Learned estimates of DFT results for real and hypothetical materials (not calculations).

compound, functional, remark, electron barrier [eV]
"HfIr3/Si(111), with Se segregated at the interface", ML-r2SCAN with HSE06 band edges, this method failed a lab check, 0.5
Ag3Sn/ZnO(0001), ML-r2SCAN with HSE06 band edges, this method failed a lab check, -0.2
YAu/GaN(0001), ML-r2SCAN with HSE06 band edges, this method failed a lab check, 1.1
NiGe on N-terminated diamond(111), ML-r2SCAN with HSE06 band edges, this method failed a lab check, 0.7
WP2/c-BN(001), ML-r2SCAN with HSE06 band edges, this method failed a lab check, 3.1
Zr2Ag on AlN(0001), ML-r2SCAN with HSE06 band edges, this method failed a lab check, 2.8
Ca2N/6H-SiC(000-1), ML-r2SCAN with HSE06 band edges, this method failed a lab check, 2.7
ScAl3/AlGaN2(10-10), ML-r2SCAN with HSE06 band edges, this method failed a lab check, 1.5
"Sc5Si3/Si(001), with N segregated at the interface", ML-r2SCAN with HSE06 band edges, this method failed a lab check, 0.2
CuAl/AlGaN2(000-1), ML-r2SCAN with HSE06 band edges, this method failed a lab check, 1.8
Ni3Ge/BeTe(110), ML-r2SCAN with HSE06 band edges, this method failed a lab check, 1.7
YSe on α-Ga2O3(0001), ML-r2SCAN with HSE06 band edges, this method failed a lab check, 0.3
PtSb/SiGe(110), ML-r2SCAN with HSE06 band edges, this method failed a lab check, 0.9
"TiN/Si(001), with Ba segregated at the interface", ML-r2SCAN with HSE06 band edges, this method failed a lab check, 0.4
LaB6/AlGaN2(000-1), ML-r2SCAN with HSE06 band edges, this method failed a lab check, 1.8
LaIr2/InP(110), ML-r2SCAN with HSE06 band edges, this method failed a lab check, 0.2